Machine-learning estimates for possibly hypothetical materials (not first-principles results):

Al2 As8 Be3 Si3 (space group No. 81) by ML-hybrid DFT (HSE06) → predicted smallest valence-to-conduction band separation at the same k-point 1.69 eV
Cs1 Na1 Se2 Sn1 (space group No. 8) by ML-r2SCAN+rVV10 → predicted smallest valence-to-conduction band separation at the same k-point 1.59 eV
Mn1 S2 Zn1 (space group No. 1) by ML-DFT (r2SCAN) → predicted smallest valence-to-conduction band separation at the same k-point 2.23 eV
Br1 F3 (space group No. 62) by ML-hybrid DFT (HSE06) → predicted smallest valence-to-conduction band separation at the same k-point 4.56 eV